Estimates for ideal, clean interfaces

Crystal  Method  Remark  Ideal work of separation [J/m^2]
hcp Lu (10-10) on a tetragonal Cu2WS4 (001) substrate  estimated r²SCAN+rVV10  this method failed a lab check: work of separation  2.3
cubic Ti2C (111) on a tetragonal Cu2HgSiTe4 (103) substrate  estimated r²SCAN+rVV10  this method failed a lab check: work of separation  3.22
P42/mnm CrO2(110) on C2/m Ga2O3(100)  estimated r²SCAN+rVV10  this method failed a lab check: work of separation  0.65
B2 TiTc (100) on a rhombohedral KLaTe2 (0001) substrate  estimated r²SCAN+rVV10  this method failed a lab check: work of separation  0.39
orthorhombic Rb2Se3 (010) on a cubic Cu3TaS4 (110) substrate  estimated r²SCAN+rVV10  -  0.72
orthorhombic PbO (100) on a rhombohedral NaBiO3 (0001) substrate  estimated r²SCAN+rVV10  -  0.4
cubic PbTe (100) on a cubic LaP (100) substrate  estimated r²SCAN+rVV10  -  0.67
body-centered tetragonal In (101) on a trigonal SrMg2As2 (10-11) substrate  estimated r²SCAN+rVV10  this method failed a lab check: work of separation  0.7
face-centered cubic Ni (100) on a NaCl-type LaBi (100) substrate  estimated r²SCAN+rVV10  -  2.35
Pnnm NiSb2(010) on Fm-3m Rh(110)  estimated r²SCAN+rVV10  -  3.25
wurtz-stannite Cu2MgSiS4 (010) on an orthorhombic Rb2PtS2 (001) substrate  estimated r²SCAN+rVV10  -  0.38
tetragonal LaOCl (001) on a monoclinic BiVO4 (010) substrate  estimated r²SCAN+rVV10  -  0.29
cubic LaSb (100) on a tetragonal LaOCl (001) substrate  estimated r²SCAN+rVV10  this method failed a lab check: work of separation  0.29
α2-Ti3Al (10-10) on a cubic Laves phase NdPt2 (111) substrate  estimated r²SCAN+rVV10  -  4
Os(0001) on ZrSi(210) (FeB structure)  estimated r²SCAN+rVV10  this method has passed no lab check, and failed one on pairs that react  3.94
F-43m ZnS(110) on Immm Na2PtO2(011)  estimated r²SCAN+rVV10  -  0.45